Surrogate-model predictions

[ML-estimated r2SCAN+rVV10] CoGe (001) on a RbF (100) substrate (remark: this method failed a lab check: work of separation): work of separation W_sep = 0.7 J/m^2
[ML-estimated r2SCAN+rVV10] Ta2N (10-10) on a Ca2Al2O5 (010) substrate (remark: this method failed a lab check: work of separation): work of separation W_sep = 2.3 J/m^2
[ML-estimated r2SCAN+rVV10] W2B (101) on a CaTiO3 (001) substrate (remark: this method failed a lab check: work of separation): work of separation W_sep = 2.3 J/m^2
[ML-estimated r2SCAN+rVV10] TiGa3 (001) on a PtIn2 (110) substrate: work of separation W_sep = 2.3 J/m^2
[ML-estimated r2SCAN+rVV10] RbGeI3 (100) on a PbBrF (001) substrate: work of separation W_sep = 0.2 J/m^2
[ML-estimated r2SCAN+rVV10] YPd3 (111) on a NiSi2 (111) substrate: work of separation W_sep = 2.9 J/m^2
[ML-estimated r2SCAN+rVV10] Ta2B (001) on a ZnGeAs2 (100) substrate (remark: this method failed a lab check: work of separation): work of separation W_sep = 2.8 J/m^2
[ML-estimated r2SCAN+rVV10] Hf2Si (211) on a Zn (0001) substrate: work of separation W_sep = 2.6 J/m^2